Estimates, from a fitted model

Each compound, then its ML-estimated energy gap [eV]
Cu1.91Ag0.09ZnSnS4, 1.49
Fe2GeO3F2, 3.33
Sm0.03Ce2.97FeInTe7, 0.61
InSiAgS4, 2.89
CuGa0.33Cr0.67O2 (space group R-3m), 2.95
Ba2TeMoO7, 3.56
CdFeGaS4, 2.16
K5Te0.6Se2.4, 1.83
LaDy3Se6, 1.50
rhombohedral Mg0.25Ca0.75CO3 (space group R-3c), 6.82
AgBS2, 3.36
monoclinic NaV(PS3)2 (space group P2_1/c), 1.54
NaLuW2O8, 4.42
Rb2TiI6, 0.95
YBaCuSe2.7O0.3, 2.06
Er2Cd2S5, 2.67
FeSiTe, 0.61
P2S2Se, 2.59
Sn0.98Ti0.02O2, 3.86
Bi1.99Ni0.01S3, 1.24
Li0.94Ag0.06I, 5.26
Eu3SnSb2O8, 1.73
TlY(TiO3)2, 3.02
Mn4Sb2I3, 1.73